Properties predicted by machine learning for possibly hypothetical materials

[ML-r²SCAN+rVV10] trigonal Sb5 Sc1 Y3 [P-3m1, no. 164], (10-10) facet: work function φ = 4.03 eV
[ML-r²SCAN+rVV10 with HSE06 band edges] Ga(010)/Y₂Si₂O₇(110) interface: Schottky barrier height for electrons = 2.38 eV
[ML-r2SCAN] crystalline Zr₃WN₄ electrode on amorphous Al₂O₃ (remark: a learned potential made the glass; this method failed a lab check): metal gate effective work function = 4.51 eV
[ML-r²SCAN+rVV10] rhombohedral Ca1 Cl3 Na1 [R3c, no. 161]: static εr = 5.97
[ML-r2SCAN] amorphous (TiO₂)₀.₆₃₆(GeO₂)₀.₃₃₈(Ta₂O₅)₀.₀₂₆ (remark: a learned potential made the glass): static dielectric constant ε0 = 17.2
[ML-r2SCAN] Ca4IrZn [P4/mmm]: free-carrier plasma frequency = 3.26 eV
[ML-r2SCAN] Ag3SbF12 [Im-3m]: G-modulus = 15.9 GPa
[ML-r²SCAN+rVV10] amorphous (SiO₂)₀.₅₁(BaO)₀.₂₁(SnO₂)₀.₁₈(TeO₂)₀.₁ (remark: a learned potential made the glass): Young's modulus = 59 GPa